Calculated results with some random noise added

Task: estimate the approximate r²SCAN result for F_i migration in monoclinic zirconium dioxide (singly positive) (remark: The r2SCAN search in 96 sites also met a path whose top is at only about 1.8 eV; The lowest form's or the saddle's largest moves, in the smaller cell and then in HSE06, add up to over 0.8 Å, so HSE06's value is less sure; At the highest saddle the closed shell isn't the lowest electronic state; If the spin changes on the way, to 2 unpaired electrons, the barrier in r2SCAN could be as low as 1.91 eV).
Answer: 2D migration barrier in the (1 0 0) plane 2.74 eV